Machine-learning estimates, not calculations

{"compound": "TlSbTe2(10-14) (R-3m) covered by Mo5Si3(110) (I4/mcm)", "method": "surrogate r2SCAN+rVV10", "remark": "this method failed a lab check: work of separation", "work of separation [J/m²]": 2.26}